YPd6ThSe4S4 in P23, (111) surface | an ML model of the study of adsorption in HSE06+D4 (starting from r2SCAN's structures) | OH adsorption energy (HSE06+D4): -0.76 eV
Zn<sub>3</sub>CoSe<sub>4</sub>(103) surface in P-4m2, #115 | ML-r²SCAN | oxygen adsorption energy calculated with the r²SCAN functional: 1.79 eV
LaCu<sub>2</sub>Ge<sub>2</sub>(100) surface in I4/mmm, #139 | ML-RPBE | RPBE-calculated oxygen adsorption energy ΔE_O*: -1.22 eV
Sc<sub>5</sub>SiTe<sub>5</sub>(10-1) surface in Cm, #8 | ML-RPBE | RPBE-calculated nitrogen adsorption energy ΔE_N*: -0.68 eV